{"compound": "TbCu(TeO4)(OH)3", "space_group": "#62", "method": "ML-r2SCAN", "volume [Å³ per atom]": 10.8}
{"compound": "Ac2Pu2O7", "space_group": "#227", "method": "ML-r2SCAN+U", "volume [Å³ per atom]": 16.7}
{"compound": "Zn5TcAg5O8", "space_group": "C2/m", "method": "ML-r2SCAN", "volume [Å³ per atom]": 13.1}
{"compound": "Ti3In6P3Se8S3", "space_group": "#107", "method": "ML-r2SCAN+rVV10", "volume [Å³ per atom]": 24.4}